Values estimated by a neural network for real and hypothetical materials.

[ML-r²SCAN+rVV10 with HSE06 band edges] monolayer GeS on Ag(100) (remark: this method failed a lab check): electron barrier = 0.78 eV